Be3MoN4 (space group Pmn21) was studied in ML-DFT-r2SCAN, where its CB1–CB2 separation within the CBM spin channel equals 0.0 eV.
Within ML-r²SCAN+U, Al2Ni2As2O9 (space group R-3) is found to have a CB1–CB2 separation within the CBM spin channel of 0.2 eV.